Estimates for ideal, clean interfaces

Task: estimate the ML-r2SCAN+rVV10 result for MAX-phase Ti<sub>2</sub>GaN(0001) covered by cubic YIr<sub>2</sub>(110).
Answer: work of separation 5.13 J/m²

Task: estimate the ML-r2SCAN+rVV10 result for P42/mnm GeO2(110) on F-43m BeTe(110).
Answer: work of separation 0.56 J/m²

Task: estimate the ML-r2SCAN+rVV10 result for cubic RuTe<sub>2</sub>(100) covered by α-W(110) (remark: this method failed a lab check: work of separation).
Answer: work of separation 2.45 J/m²

Task: estimate the ML-r2SCAN+rVV10 result for orthorhombic PtGe(011) covered by hexagonal Ti<sub>2</sub>GaC(0001).
Answer: work of separation 3.78 J/m²

Task: estimate the ML-r2SCAN+rVV10 result for orthorhombic SrGd<sub>2</sub>O<sub>4</sub>(001) covered by cubic Laves phase YNi<sub>2</sub>(110) (remark: this method failed a lab check: work of separation).
Answer: work of separation 1.72 J/m²

Q: What does ML-r2SCAN+rVV10 give for rhombohedral UO<sub>2</sub>F<sub>2</sub>(0001) covered by monoclinic Hf<sub>2</sub>Te(001) (remark: this method failed a lab check: work of separation)?
A: The work of separation is 1.11 J/m².

Q: What does ML-r2SCAN+rVV10 give for P63/mmc Ti(10-10) on Fm-3m Ba2MgWO6(100) (remark: this method failed a lab check: work of separation)?
A: The work of separation is 3.41 J/m².

Q: What does ML-r2SCAN+rVV10 give for Pm-3m HoMg(110) on Fd-3m ScNi2(100)?
A: The work of separation is 2.98 J/m².

Q: What does ML-r2SCAN+rVV10 give for P41212 Ti5Si4(001) on Pm-3n V3Sb(110)?
A: The work of separation is 4.93 J/m².

Task: estimate the ML-r2SCAN+rVV10 result for tetragonal TiAl<sub>3</sub>(001) covered by monoclinic TiO(20-1).
Answer: work of separation 2.45 J/m²

Q: What does ML-r2SCAN+rVV10 give for the CoAl(110)/β-gallia-type Ga<sub>2</sub>O<sub>3</sub>(100) interface (remark: this method failed a lab check: a work of adhesion's change between two substrates)?
A: The work of separation is 0.87 J/m².

Task: estimate the ML-r2SCAN+rVV10 result for Cmcm FeAl6(001) on I4/mmm In(110).
Answer: work of separation 1.65 J/m²

Q: What does ML-r2SCAN+rVV10 give for Pnma IrSi(101) on Fm-3m ZrC(100)?
A: The work of separation is 3.02 J/m².

Q: What does ML-r2SCAN+rVV10 give for B1 CdO(100) covered by orthorhombic ScGe(111) (remark: this method failed a lab check: work of separation)?
A: The work of separation is 1.85 J/m².

Q: What does ML-r2SCAN+rVV10 give for orthorhombic NbB(111) covered by H-phase Ti<sub>2</sub>AlN(10-10)?
A: The work of separation is 2.69 J/m².

Q: What does ML-r2SCAN+rVV10 give for the Na(110)/YPO<sub>4</sub>(100) interface (remark: this method failed a lab check: a work of adhesion's change between two substrates)?
A: The work of separation is 0.65 J/m².

Q: What does ML-r2SCAN+rVV10 give for rhombohedral LiPb(10-11) covered by hexagonal YB<sub>2</sub>(11-20)?
A: The work of separation is 1.54 J/m².

Q: What does ML-r2SCAN+rVV10 give for hexagonal LiO(10-12) covered by body-centered cubic Mo(110) (remark: this method failed a lab check: work of separation)?
A: The work of separation is 6.77 J/m².

Q: What does ML-r2SCAN+rVV10 give for rhombohedral BaTiF<sub>6</sub>(11-20) covered by orthorhombic Ag<sub>3</sub>PS<sub>4</sub>(100)?
A: The work of separation is 0.21 J/m².

Q: What does ML-r2SCAN+rVV10 give for CuPd(110) on ZrN(110) (rock salt structure) (remark: this method has passed no lab check, and failed one on pairs that react)?
A: The work of separation is 3.36 J/m².

Q: What does ML-r2SCAN+rVV10 give for Fm-3m Al(110) on R-3m Bi4Se3(0001)?
A: The work of separation is 0.62 J/m².

Task: estimate the ML-r2SCAN+rVV10 result for hexagonal Hf<sub>2</sub>S(10-10) covered by CuAu-I-type MnPt(110).
Answer: work of separation 2.57 J/m²

Q: What does ML-r2SCAN+rVV10 give for body-centered cubic Nb(110) covered by cubic PtSn<sub>2</sub>(110)?
A: The work of separation is 3.33 J/m².

Q: What does ML-r2SCAN+rVV10 give for hexagonal PdTe(10-10) covered by L12 Ni<sub>3</sub>Si(110)?
A: The work of separation is 2.7 J/m².